| formula | symmetry | system | theory | remark | result |
|---|---|---|---|---|---|
| GeO2 | Pbcn | Gd on Ge's site | ML-DD-RSH-CAM | further charges may be stable; 4f levels left out | (1+/0) donor level above the valence band 1.09 eV |
| Rh(111) on a TaN-terminated ε-TaN-structured TaN(11−21) substrate | - | - | ML-r²SCAN+rVV10 | this method failed a lab check | work of interfacial separation per unit area 3.96 J/m^2 |